Estimates for ideal, clean interfaces

[ML-estimated r2SCAN+rVV10] CoSi2(110)/TaB2(10-11): work of separation (WoS) = 3.16 J/m²
[ML-estimated r2SCAN+rVV10] Im-3m Na(110) on R-3m La2GeI2(0001) (remark: this method failed a lab check: work of separation): work of separation (WoS) = 0.39 J/m²
[ML-estimated r2SCAN+rVV10] Li(110)/LaZn5(0001): work of separation (WoS) = 2.1 J/m²
[ML-estimated r2SCAN+rVV10] MgAu(100)/RuAl2(111) (remark: this method failed a lab check: work of separation): work of separation (WoS) = 2.85 J/m²
[ML-estimated r2SCAN+rVV10] Mo(110)/V3Ge(110): work of separation (WoS) = 5.4 J/m²
[ML-estimated r2SCAN+rVV10] NdS(100)/SrRuO3(100): work of separation (WoS) = 2.27 J/m²
[ML-estimated r2SCAN+rVV10] SrTl(110)/Nd2O3(01-11) (remark: this method failed a lab check: work of separation): work of separation (WoS) = 0.9 J/m²
[ML-estimated r2SCAN+rVV10] Fd-3m LaPt2(111) on Pa-3 PdSb2(100): work of separation (WoS) = 2.21 J/m²
[ML-estimated r2SCAN+rVV10] ScGe(111)/Sm(0001): work of separation (WoS) = 2.17 J/m²
[ML-estimated r2SCAN+rVV10] R-3c LaCuO3(11-20) on P-43m Cu3NbSe4(110) (remark: this method failed a lab check: work of separation): work of separation (WoS) = 0.95 J/m²
[ML-estimated r2SCAN+rVV10] Ru7B3(0001)/YbPd(111): work of separation (WoS) = 3.34 J/m²
[ML-estimated r2SCAN+rVV10] Ce(111) coating on YB6(111) (calcium hexaboride type) (remark: this method has passed no lab check, and failed one on pairs that react): interfacial cleavage energy = 2.48 J/m²
[ML-estimated r2SCAN+rVV10] NbP(101)/NiTe2(0001): work of separation (WoS) = 1.32 J/m²
[ML-estimated r2SCAN+rVV10] Fd-3m Ge(110) on I-42d ZnSiAs2(110): work of separation (WoS) = 2.12 J/m²
[ML-estimated r2SCAN+rVV10] NbC(100)/DyNiSb(100) (remark: this method failed a lab check: work of separation): work of separation (WoS) = 2.02 J/m²
[ML-estimated r2SCAN+rVV10] Bi(0001) coating on TaSi2(0001) (C40 type) (remark: this method has passed no lab check, and failed one on pairs that react): interfacial cleavage energy = 1.23 J/m²
[ML-estimated r2SCAN+rVV10] Pt5Se4(001)/TaB(010): work of separation (WoS) = 3.43 J/m²
[ML-estimated r2SCAN+rVV10] SrTiO3(110)/cubic Pr2O3(110): work of separation (WoS) = 1.62 J/m²
[ML-estimated r2SCAN+rVV10] MgSiAs2(101)/AlInAs2(100) [zincblende (110)]: work of separation (WoS) = 0.98 J/m²
[ML-estimated r2SCAN+rVV10] YOF(0001)/Tl2PtCl6(111): work of separation (WoS) = 0.41 J/m²
[ML-estimated r2SCAN+rVV10] Pb(100)/NdN(100) (remark: this method failed a lab check: work of separation): work of separation (WoS) = 0.95 J/m²
[ML-estimated r2SCAN+rVV10] Zn(0001) coating on SrO(110) (rock salt type) (remark: this method failed a lab check: a work of adhesion's change between two substrates): interfacial cleavage energy = 1.23 J/m²
[ML-estimated r2SCAN+rVV10] Sn(110)/SrS(100) (remark: this method failed a lab check: work of separation): work of separation (WoS) = 0.42 J/m²
[ML-estimated r2SCAN+rVV10] Na(100)/BaZnO2(10-12) (remark: this method failed a lab check: work of separation): work of separation (WoS) = 0.95 J/m²